Machine-learning estimates, not calculations

According to estimated HSE06, the first-neighbour pair formed by the Be interstitial and the Co_i defect in HfO2 (Pca21) has a pair binding energy for a Fermi level at the host's own trapped hole's level of -0.81 eV. At the estimated HSE06 level, Cl on N's site next to a vacancy of N in wurtzite GaN (P63mc) (remark: shallow levels aren't counted) shows a +1/0 charge-state transition energy above the VBM of 3.13 eV. At the estimated HSE06 level, Ag on Ga's site next to Hf on Ga's site in β-Ga2O3 (remark: shallow levels aren't counted) shows a thermodynamic +1/0 level above the valence band of 1.11 eV.